Learned estimates of DFT results for possibly hypothetical materials (not first-principles results)

formula, space group, functional, result
LiScTi2O6, R-3, ML-PBE0, ε_inf 4.16
Ba4SbPO, "I4mm, tetragonal", ML-hybrid DFT (HSE06), ε_inf 7.23
C10H8N6, P21, ML-DFT (r2SCAN), ε_inf 3.01
silver niobium nitride (AgNbN2), "I-42d, tetragonal", ML-DFT (r2SCAN), ε_inf 8.6
Pr3Ni2Sb3O14, R-3m, ML-hybrid DFT (HSE06), ε_inf 4.01
MgTe2O7, "P2_1, monoclinic", ML-DFT (r2SCAN), r2SCAN electronic dielectric constant 3.60
La2ZnMoO6, P21/c, ML-hybrid DFT (HSE06), ε_inf 4.90
Sr2ScAlTe5, Cmc21, ML-DFT (r2SCAN), ε_inf 7.40
scandium gallium titanium oxide (Sc3Ga4TiO12), "P-1, triclinic", ML-DFT (r2SCAN), r2SCAN electronic dielectric constant 4.47
strontium pyrophosphate, "Pnma, orthorhombic", "ML-HSE06, on the structure from r²SCAN", HSE06 electronic dielectric constant 2.52
ordered Sc2Te3Mo0.25W0.75O12, "C2/c, monoclinic", ML-hybrid DFT (HSE06), ε_inf 4.28
In3TaTe3S, R3m, ML-r²SCAN and r²SCAN+rVV10, ε_inf 9.7